{"formula": "KLaCuTe4", "sg": "P4/nmm", "case": "neutral Te vacancy, Te-rich", "xc": "ML-r²SCAN", "formation enthalpy [eV]": 0.70}
{"formula": "Mg4AgGa5", "sg": "P4/mmm", "case": "neutral Mg vacancy, Mg-rich", "xc": "ML-r²SCAN", "formation enthalpy [eV]": 0.49}
{"formula": "Ti2CoNi", "sg": "Amm2, no. 38", "case": "V_Ni^0 center, Ni-rich", "xc": "ML-r²SCAN", "formation enthalpy [eV]": 1.93}
{"formula": "CuRuO3", "sg": "R3c", "case": "neutral Cu vacancy, Cu-rich", "xc": "ML-r²SCAN", "formation enthalpy [eV]": 1.23}
{"formula": "YSi2Ge2", "sg": "P-3m1, no. 164", "case": "V_Ge^0 center, Ge-rich", "xc": "ML-r²SCAN", "formation enthalpy [eV]": 0.78}
{"formula": "Mg4Ta6Ti3N15", "sg": "Fm-3m, no. 225", "case": "V_Mg^0 center, Mg-rich", "xc": "ML-r²SCAN", "formation enthalpy [eV]": 2.20}
{"formula": "ReGe", "sg": "P213", "case": "neutral Ge vacancy, Ge-rich", "xc": "ML-r²SCAN", "formation enthalpy [eV]": 1.79}
{"formula": "CaBi2NpO8", "sg": "Cmmm, no. 65", "case": "V_Bi^0 center, Bi-rich", "xc": "ML-r²SCAN", "formation enthalpy [eV]": 5.60}
{"formula": "Ti3VAl2C2", "sg": "P3m1, no. 156", "case": "v_V^0 center, V-rich", "xc": "ML-r²SCAN", "formation enthalpy [eV]": 4.18}
{"formula": "ZrIr3Pd", "sg": "Pm-3m, no. 221", "case": "V_Ir^0 center, Ir-rich", "xc": "ML-r²SCAN", "formation enthalpy [eV]": 1.66}
{"formula": "KCuAl2Te4", "sg": "I-4, no. 82", "case": "V_K^0 center, K-rich", "xc": "ML-r²SCAN", "formation enthalpy [eV]": 2.20}
{"formula": "MgZnSi2O6", "sg": "R3", "case": "neutral O vacancy, O-rich", "xc": "ML-r²SCAN", "formation enthalpy [eV]": 5.95}
{"formula": "Nb5N4", "sg": "R-3m, no. 166", "case": "V_Nb^0 center, Nb-rich", "xc": "ML-r²SCAN", "formation enthalpy [eV]": 1.73}
{"formula": "Mn3PdAl10O20", "sg": "C2/m, no. 12", "case": "V_O^0 center, O-rich", "xc": "ML-r²SCAN", "formation enthalpy [eV]": 3.85}
{"formula": "Cu2ZnGeSeS3", "sg": "Cm", "case": "neutral Ge vacancy, Ge-rich", "xc": "ML-r²SCAN", "formation enthalpy [eV]": 3.14}
{"formula": "Ca9Y9Se4", "sg": "P-31m, no. 162", "case": "V_Y^0 center, Y-rich", "xc": "ML-r²SCAN", "formation enthalpy [eV]": 1.20}
{"formula": "Y6Pt2Ag", "sg": "P-62m, no. 189", "case": "V_Pt^0 center, Pt-rich", "xc": "ML-r²SCAN+rVV10", "formation enthalpy [eV]": 3.35}
{"formula": "LaFe4Si", "sg": "Cmmm", "case": "neutral Si vacancy, Si-rich", "xc": "ML-r²SCAN", "formation enthalpy [eV]": 2.95}
{"formula": "Ba4Nd2Cu6O13", "sg": "Fmmm", "case": "neutral Ba vacancy, Ba-rich", "xc": "ML-r²SCAN", "formation enthalpy [eV]": 7.54}
{"formula": "Y2Pd12P7", "sg": "P-6, no. 174", "case": "V_Y^0 center, Y-rich", "xc": "ML-r²SCAN+rVV10", "formation enthalpy [eV]": 4.13}
{"formula": "La2InTe", "sg": "Cmcm, no. 63", "case": "V_In^0 center, In-rich", "xc": "ML-r²SCAN+rVV10", "formation enthalpy [eV]": 2.49}
{"formula": "Li2Ti2VN5", "sg": "Cm, no. 8", "case": "v_N^0 center, N-rich", "xc": "ML-r²SCAN", "formation enthalpy [eV]": 1.24}
{"formula": "SrTi3N4", "sg": "Cmmm, no. 65", "case": "V_Ti^0 center, Ti-rich", "xc": "ML-r²SCAN", "formation enthalpy [eV]": 3.36}
{"formula": "In4NbTe3", "sg": "I4/mmm", "case": "neutral In vacancy, In-rich", "xc": "ML-r²SCAN+rVV10", "formation enthalpy [eV]": 0.10}
{"formula": "MgZr2N", "sg": "R-3m, no. 166", "case": "V_N^0 center, N-rich", "xc": "ML-r²SCAN", "formation enthalpy [eV]": 4.24}
{"formula": "Sr4Al3Ga4B12Pd", "sg": "Pnnm, no. 58", "case": "V_Ga^0 center, Ga-rich", "xc": "ML-r²SCAN", "formation enthalpy [eV]": 1.57}
{"formula": "CuTi3S6", "sg": "P-31c, no. 163", "case": "V_Cu^0 center, Cu-rich", "xc": "ML-r²SCAN", "formation enthalpy [eV]": 0.29}
{"formula": "SrCu2Se2", "sg": "I4/mmm", "case": "neutral Se vacancy, Se-rich", "xc": "ML-r²SCAN", "formation enthalpy [eV]": 2.69}
{"formula": "CaSrZnF6", "sg": "P-31c, no. 163", "case": "V_Zn^0 center, Zn-rich", "xc": "ML-r²SCAN", "formation enthalpy [eV]": 9.24}
{"formula": "Sr3Y4O9", "sg": "R32, no. 155", "case": "V_O^0 center, O-rich", "xc": "ML-r²SCAN", "formation enthalpy [eV]": 6.67}
{"formula": "K2CuVSe4", "sg": "Fddd, no. 70", "case": "v_Cu^0 center, Cu-rich", "xc": "ML-r²SCAN+rVV10", "formation enthalpy [eV]": 1.39}
{"formula": "Hf2FeIr", "sg": "Fm-3m, no. 225", "case": "V_Fe^0 center, Fe-rich", "xc": "ML-r²SCAN", "formation enthalpy [eV]": 0.49}